Surrogate-model predictions for materials that may not exist (not calculations):

When amorphous Sb32Ge19Te49 is calculated with ML-r2SCAN+rVV10 (remark: a learned potential made the glass), the formation energy is 0.06 eV/atom.
When a-Al₂O₃-TeO₂-La₂O₃-TiO₂ (36.2 mol% Al₂O₃, 14.5 mol% TiO₂ and 8.7 mol% La₂O₃, balance TeO₂) is calculated with ML-r2SCAN+rVV10 (remark: a learned potential made the glass), the formation energy is -2.67 eV/atom.
When amorphous Sb7Se82Te11 is calculated with ML-r2SCAN+rVV10 (remark: a learned potential made the glass), the formation energy is 0.07 eV/atom.
When W₈₁Y₁₁Ti₈ metallic glass is calculated with ML-r²SCAN (remark: a learned potential made the glass), the formation energy is 0.43 eV/atom.
When amorphous Fe59P22Ta19 is calculated with ML-r²SCAN (remark: a learned potential made the glass), the formation energy is -0.18 eV/atom.
We ran ML-r2SCAN+rVV10 on amorphous Ga14S67Se19 (remark: a learned potential made the glass) and found that its formation energy is -0.13 eV/atom.
We ran ML-r²SCAN on a-Co₇₅O₁₆Hf₉ (remark: a learned potential made the glass) and found that its formation energy is -0.35 eV/atom.
We ran ML-r2SCAN+rVV10 on a-Si₀.₇₂Sr₀.₂₈OxNy (N/(N+O) = 0.42) (remark: a learned potential made the glass) and found that its formation energy is -2.27 eV/atom.
When a-In₂O₃-Nb₂O₅-Al₂O₃ (45 mol% Nb₂O₅ and 8 mol% Al₂O₃, balance In₂O₃) is calculated with ML-r2SCAN+rVV10 (remark: a learned potential made the glass), the formation energy is -2.48 eV/atom.
When amorphous Y56Al24Zr20 oxide is calculated with ML-r2SCAN+rVV10 (remark: a learned potential made the glass), the formation energy is -3.68 eV/atom.
We ran ML-r2SCAN+rVV10 on a-Al₀.₅₆Si₀.₄₄OxNy (N/(N+O) = 0.66) (remark: a learned potential made the glass) and found that its formation energy is -1.82 eV/atom.
When a-GeO₂-ZnO (48 mol% ZnO, balance GeO₂) is calculated with ML-r2SCAN+rVV10 (remark: a learned potential made the glass), the formation energy is -1.68 eV/atom.
When a-Si₀.₇₆La₀.₂₄OxNy (N/(N+O) = 0.47) is calculated with ML-r2SCAN+rVV10 (remark: a learned potential made the glass), the formation energy is -2.24 eV/atom.
When a-Zr₇₆N₂₄ (mass density 2.645 g cm⁻³) is calculated with ML-r2SCAN+rVV10 (remark: a learned potential made the glass), the formation energy is -0.70 eV/atom.
When a-S₅₁Sb₃₂Ge₁₇ is calculated with ML-r2SCAN+rVV10 (remark: a learned potential made the glass), the formation energy is -0.16 eV/atom.
We ran ML-r2SCAN+rVV10 on a-Se₆₂As₁₆Ge₁₄Ga₈ (remark: a learned potential made the glass) and found that its formation energy is -0.21 eV/atom.
We ran ML-r2SCAN+rVV10 on a-BaO-HfO₂-SiO₂ (24 mol% HfO₂ and 4 mol% SiO₂, balance BaO) (remark: a learned potential made the glass) and found that its formation energy is -3.24 eV/atom.
When a-Zr₀.₉₆Al₀.₀₄OxNy (N/(N+O) = 0.23) is calculated with ML-r2SCAN+rVV10 (remark: a learned potential made the glass), the formation energy is -3.15 eV/atom.
We ran ML-r2SCAN+rVV10 on amorphous WO₃/Al₂O₃-doped TeO₂ (18.9 mol% WO₃ and 5.3 mol% Al₂O₃) (remark: a learned potential made the glass) and found that its formation energy is -1.53 eV/atom.
We ran ML-r2SCAN+rVV10 on a-Si₀.₉₂Zr₀.₀₈OxNy (N/(N+O) = 0.88) (remark: a learned potential made the glass) and found that its formation energy is -1.32 eV/atom.
When a-La₂O₃-ZrO₂ (33.3 mol% ZrO₂, balance La₂O₃) is calculated with ML-r2SCAN+rVV10 (remark: a learned potential made the glass), the formation energy is -3.70 eV/atom.
When a-ZrO₂-ZnO-Ga₂O₃-SiO₂ (24.2 mol% ZnO, 5.3 mol% Ga₂O₃ and 3.2 mol% SiO₂, balance ZrO₂) is calculated with ML-r2SCAN+rVV10 (remark: a learned potential made the glass), the formation energy is -3.14 eV/atom.
We ran ML-r2SCAN+rVV10 on amorphous Si66H29N5 at 1.966 g/cm³ (remark: a learned potential made the glass) and found that its formation energy is 0.12 eV/atom.
We ran ML-r2SCAN+rVV10 on a-In₀.₅₅Sn₀.₂₇Zn₀.₁₈O₁.₅₄₅ (remark: a learned potential made the glass) and found that its formation energy is -1.74 eV/atom.